## Si0.52Mg0.48O1.52 glass
ML-DFT-r2SCAN results
remark: a learned potential made the glass
formation energy: -2.9 eV/atom

## amorphous Ge20S21O48Se11
ML-r2SCAN+D3 results
remark: a learned potential made the glass
formation energy: -1.2 eV/atom

## As0.42Te0.58 glass
ML-r2SCAN+D3 results
remark: a learned potential made the glass
formation energy: 0.1 eV/atom

## Al0.24Ge0.24Se0.52 glass
ML-r2SCAN+D3 results
remark: a learned potential made the glass
formation energy: -0.6 eV/atom

## Si0.57Al0.31Sr0.12O1.725 glass
ML-DFT-r2SCAN results
remark: a learned potential made the glass
formation energy: -3.1 eV/atom

## Ge0.85Al0.15O1.93 glass
ML-DFT-r2SCAN results
remark: a learned potential made the glass
formation energy: -2.2 eV/atom

## Si0.5Ta0.37Al0.13O2.12 glass
ML-DFT-r2SCAN results
remark: a learned potential made the glass
formation energy: -2.9 eV/atom

## amorphous Si23As12Se41S24
ML-r2SCAN+D3 results
remark: a learned potential made the glass
formation energy: -0.4 eV/atom

## Si0.56Mg0.38Ta0.06O1.65 glass
ML-DFT-r2SCAN results
remark: a learned potential made the glass
formation energy: -2.9 eV/atom

## Ti0.15Ge0.26As0.13Te0.41Se0.05 glass
ML-r2SCAN+D3 results
remark: a learned potential made the glass
formation energy: -0.2 eV/atom

## Si0.49Y0.33Mg0.18O1.655 glass
ML-DFT-r2SCAN results
remark: a learned potential made the glass
formation energy: -3.2 eV/atom

## Ge–Sb glass (75 at.% Ge and 25 at.% Sb)
ML-r2SCAN+D3 results
remark: a learned potential made the glass
formation energy: -0.1 eV/atom

## silicon magnesium titanium oxynitride glass (Mg/(Si+Mg+Ti) = 0.45, Ti/(Si+Mg+Ti) = 0.06, N/(N+O) = 0.31)
ML-DFT-r2SCAN results
remark: a learned potential made the glass
formation energy: -2.3 eV/atom

## As0.1Te0.34S0.56 glass
ML-r2SCAN+D3 results
remark: a learned potential made the glass
formation energy: 0.0 eV/atom

## germanium strontium aluminum oxynitride glass (Sr/(Ge+Sr+Al) = 0.24, Al/(Ge+Sr+Al) = 0.22, N/(N+O) = 0.4)
ML-DFT-r2SCAN results
remark: a learned potential made the glass
formation energy: -1.9 eV/atom

## silicon yttrium scandium oxynitride glass (Y/(Si+Y+Sc) = 0.34, Sc/(Si+Y+Sc) = 0.14, N/(N+O) = 0.35)
ML-DFT-r2SCAN results
remark: a learned potential made the glass
formation energy: -2.6 eV/atom

## Ga0.04Ge0.08Se0.66S0.22 glass
ML-r2SCAN+D3 results
remark: a learned potential made the glass
formation energy: 0.0 eV/atom

## amorphous Ti47Y34Sb19 oxide
ML-DFT-r2SCAN results
remark: a learned potential made the glass
formation energy: -3.0 eV/atom

## As0.29Te0.58Se0.13 glass
ML-r2SCAN+D3 results
remark: a learned potential made the glass
formation energy: 0.1 eV/atom

## Sc0.6Ge0.31Al0.09O1.655 glass
ML-DFT-r2SCAN results
remark: a learned potential made the glass
formation energy: -3.0 eV/atom

## Ge0.11As0.29S0.6 glass
ML-r2SCAN+D3 results
remark: a learned potential made the glass
formation energy: -0.1 eV/atom

## amorphous Si63Ta37 oxynitride with 23% N
ML-DFT-r2SCAN results
remark: a learned potential made the glass
formation energy: -2.4 eV/atom

## Ca0.49Si0.47Sr0.04O1.47 glass
ML-DFT-r2SCAN results
remark: a learned potential made the glass
formation energy: -3.2 eV/atom

## amorphous Ge30Ga22S20Te28
ML-r2SCAN+D3 results
remark: a learned potential made the glass
formation energy: -0.2 eV/atom

## amorphous Al50Si43Ti7 oxynitride with 9% N
ML-DFT-r2SCAN results
remark: a learned potential made the glass
formation energy: -2.8 eV/atom

## amorphous Si83Al14Ta3 oxide
ML-DFT-r2SCAN results
remark: a learned potential made the glass
formation energy: -2.9 eV/atom

## magnesium silicon oxynitride glass (Si/(Mg+Si) = 0.22, N/(N+O) = 0.28)
ML-DFT-r2SCAN results
remark: a learned potential made the glass
formation energy: -2.3 eV/atom

## Sr0.5Si0.41Mg0.09O1.41 glass
ML-DFT-r2SCAN results
remark: a learned potential made the glass
formation energy: -3.2 eV/atom

## titanium silicon lanthanum oxynitride glass (Si/(Ti+Si+La) = 0.37, La/(Ti+Si+La) = 0.08, N/(N+O) = 0.4)
ML-DFT-r2SCAN results
remark: a learned potential made the glass
formation energy: -2.2 eV/atom

## amorphous Ge21Si5S42Se32
ML-r2SCAN+D3 results
remark: a learned potential made the glass
formation energy: -0.2 eV/atom

## aluminum silicon oxynitride glass (Si/(Al+Si) = 0.4, N/(N+O) = 0.18)
ML-DFT-r2SCAN results
remark: a learned potential made the glass
formation energy: -2.6 eV/atom

## amorphous As44Sr32Al24 oxide
ML-DFT-r2SCAN results
remark: a learned potential made the glass
formation energy: -2.7 eV/atom